Compound & Space group & Theory & Predicted band gap [eV] \\
\hline
ZrO(CO$_{3}$) & Pbca & ML-r2SCAN+rVV10 & 4.18 \\